Estimated by a model fitted to DFT

With ML-HSE06, we obtain for a C dopant on a Zr site complexed with a Ge dopant on a Zr site in monoclinic ZrO2 (#14) (remark: shallow levels aren't counted) a trap depth E_c − E_t (+/0) of 4.31 eV.